Machine-learning estimates, not calculations

CuAu-I ordered GaInAs2, complex formed by a vacant indium site and a lanthanum-on-indium substitution, long-range-ordered alloy | ML-predicted HSE06 hybrid DFT | binding energy Eb (La_In⁰ + Va_In⁰ → (La_In–Va_In)⁰, positive = bound) 0.41 eV
A-type lanthana, complex formed by an interstitial carbon atom and an interstitial beryllium atom | ML-HSE06 hybrid DFT (remark: shallow levels aren't counted) | transition level ε(+4/+6) measured from the VBM 2.5 eV
IGZO (space group P2/m), complex formed by a strontium-on-indium substitution and a fluorine-on-oxygen substitution, long-range-ordered alloy | ML-predicted HSE06 hybrid DFT | binding energy Eb (F_O⁺¹ + Sr_In⁰ → (F_O–Sr_In)⁺¹, positive = bound) 0.38 eV
α-aluminum oxide (space group R-3c), complex formed by an interstitial carbon atom and a niobium-on-aluminum substitution | ML-estimated HSE06 hybrid DFT | binding energy Eb (Nb_Al⁰ + C_i⁻¹ → (Nb_Al–C_i)⁻¹, positive = bound) 2.31 eV
monoclinic zirconium dioxide (space group P2_1/c), complex formed by an interstitial nickel atom and an arsenic-on-zirconium substitution | estimated HSE06 hybrid DFT (remark: shallow levels aren't counted) | transition level ε(−1/0) measured from the VBM 3.37 eV
diamond-cubic Ge (space group Fd-3m), Sb on Ge's site next to interstitial C | ML-estimated HSE06 hybrid DFT (remark: shallow levels aren't counted) | transition level ε(−1/0) measured down from the CBM 0.08 eV
c-boron nitride, complex formed by an interstitial nickel atom and a vacant boron site | surrogate HSE06 hybrid DFT (remark: shallow levels aren't counted) | transition level ε(−1/0) measured from the VBM 2.06 eV
diamond cubic Si (space group Fd-3m), S on Si's site next to interstitial Be | ML-predicted HSE06 hybrid DFT | binding energy Eb (S_Si⁰ + Be_i⁰ → (S_Si–Be_i)⁰, positive = bound) 1.2 eV
monoclinic HfO2 (space group P21/c), interstitial Fe next to interstitial O | estimated HSE06 hybrid DFT | binding energy Eb (neutral pair from neutral constituents, positive = bound) 2.69 eV
2H-tungsten disulphide (space group P6_3/mmc), complex formed by an interstitial nickel atom and an interstitial fluorine atom | ML-estimated HSE06 hybrid DFT | binding energy Eb (Fermi energy at the conduction band edge, positive = bound) 0.18 eV
gallium(III) nitride, complex formed by an interstitial copper atom and a vacant gallium site | surrogate HSE06 hybrid DFT | binding energy Eb (Fermi energy at the conduction band edge, positive = bound) 3.9 eV
zinc(II) oxide, complex formed by an interstitial fluorine atom and an aluminum-on-zinc substitution | ML-predicted HSE06 hybrid DFT | binding energy Eb (Al_Zn⁺¹ + F_i⁰ → (Al_Zn–F_i)⁺¹, positive = bound) 0.23 eV